Crystal & Space group & System & Functional & Remark & Result \\
\hline
bilayer SnPSe$_3$ & - & - & ML-r²SCAN+rVV10 & this method failed a lab check & W$_{sep}$ 0.260 J/m^2 \\
PbZr0.75Ti0.25O3/LaGa0.5Y0.5O3 on K0.5Ag0.5NbO3(001) & - & - & an ML model of a dielectric-dependent hybrid+SOC & this method failed a lab check & ΔE$_v$ (PbZr$_{0.75}$Ti$_{0.25}$O$_3$ relative to LaGa$_{0.5}$Y$_{0.5}$O$_3$) 1.01 eV \\
InBa$_3$Se$_4$Br & I4/mcm & interstitial silver, in the growth limit that most favours this defect & ML-r²SCAN+rVV10 with HSE06 band edges & further charges may be stable & defect formation energy at mid-gap 1.13 eV \\
SnNb$_2$F$_{11}$ & Ibam & - & ML-hybrid DFT (HSE06) & - & predicted energy band gap 0.05 eV \\